Rough figures, taken from calculations and perturbed at random.

Within the approximate HSE approximation, the pair binding energy (E$_{F}$ at the CBM, energy cost of separating the pair) for substitutional Si on the As site adjacent to H in an interstitial position ($\mathrm{Si_{As}}$–$\mathrm{H_{i}}$) in cubic boron arsenide takes the value about -0.2 eV.
What does approximate r²SCAN give for the solute–vacancy pair binding energy (negative = repulsive) of Ge migration by the vacancy mechanism in Rh (Fm-3m, fcc, on Rh's site, paired with a vacancy of Rh)? 0.15 eV.
In the case of an In$_{0.6875}$Ga$_{0.3125}$As$_{0.8125}$Sb$_{0.1875}$/InAs$_{1-x}$Sb$_{x}$ (x = 0.125) heterostructure, (001) orientation, at the in-plane lattice constant of GaSb, the ΔE$_{v}$ (In$_{0.6875}$Ga$_{0.3125}$As$_{0.8125}$Sb$_{0.1875}$ relative to InAs$_{0.875}$Sb$_{0.125}$) from approximate HSE06 + SOC is about 0.09 eV.
The bulk-to-interface segregation energy ΔE$_{seg}$ (Si$_{0.75}$Ge$_{0.25}$ bulk reference) that approximate r²SCAN assigns to interstitial F at the Si$_{0.75}$Ge$_{0.25}$/Si(110) interface (1.19×10¹⁴ per cm²) (remark: the alloy is an ordered stand-in) is about 0.0 eV.
For substitutional F on the O site adjacent to substitutional Zn on the Ga site ($\mathrm{F_{O}}$–$\mathrm{Zn_{Ga}}$) in beta-gallium oxide (C2/m), we find the approximate r²SCAN minimum energy found with respect to the nearest pair for charge 0 and defect–defect distance 4.49 Å to be about 0.6 eV.
The value we adopt for the approximate r2SCAN+rVV10 energy per unit area to separate the interface into unrelaxed slabs of monolayer ZrNCl supported on Al(110) is 0.6 J m-2.
With exchange and correlation described by approximate HSE, the metastable (+3/+4) CTL below the CBM for substitutional C on the O site adjacent to substitutional Ti on the Zr site ($\mathrm{C_{O}}$–$\mathrm{Ti_{Zr}}$) in monoclinic zirconia is about 2.34 eV.
Next is vacancy-assisted diffusion of substitutional Ge on Si sites in 4H-silicon carbide (2- charge state, unpaired electrons: 2), where approximate r²SCAN puts the upper bound to the energy barrier for migration in three dimensions at 3.69 eV.
Approximate r²SCAN puts the (-2/0) CTL above the VBM for substitutional Lu on the Hf site adjacent to Cu in an interstitial position ($\mathrm{Lu_{Hf}}$–$\mathrm{Cu_{i}}$) in m-hafnium oxide at about 4.15 eV.
Evaluating the pair binding energy ($\mathrm{N_{O}}^{-1}$ + $\mathrm{N_{O}}^{-1}$ ⇌ ($\mathrm{N_{O}}$-$\mathrm{N_{O}}$)$^{-2}$, energy cost of separating the pair) for substitutional N on the O site adjacent to substitutional N on the O site ($\mathrm{N_{O}}$–$\mathrm{N_{O}}$) in alpha-quartz germanium dioxide (P3$_{1}$21) with approximate HSE gives -0.65 eV.
For the (-1/0) CTL above the VBM for substitutional Mg on the Al site adjacent to substitutional Y on the Al site ($\mathrm{Mg_{Al}}$–$\mathrm{Y_{Al}}$) in alpha-alumina (R$\bar{3}$c), the approximate PBE0 value is 1.74 eV.
The approximate HSE functional places the pair binding energy (neutral defects, energy cost of separating the pair) for the S vacancy adjacent to the S vacancy ($\mathrm{V_{S}}$–$\mathrm{V_{S}}$) in tungstenite (tungsten disulfide) (P6$_{3}$/mmc) at about 0.74 eV.
In the approximate HSE description of interstitial bromine at the interface of germanium grown on (111)-oriented silicon (1.95×10¹⁴ per cm²) (remark: another sort of site lies lower), the segregation energy from bulk Si is -0.46 eV.
Approximate r²SCAN puts the segregation energy from bulk Si for magnesium occupying Ge or Si lattice sites at the interface of Si$_{0.5}$Ge$_{0.5}$ on (001)-oriented silicon (0.84×10¹⁴ per cm²) (remark: the alloy is an ordered stand-in) at -0.55 eV.
Property: ΔE$_{c}$ (Si$_{3}$Ge relative to Si$_{3}$N$_{4}$); system: tetragonal Si$_{3}$Ge(112) [diamond structure (110)] on trigonal Si$_{3}$N$_{4}$(10$\bar{1}$0); approximate r2SCAN+rVV10 with HSE06 band edges value: -2.8 eV.
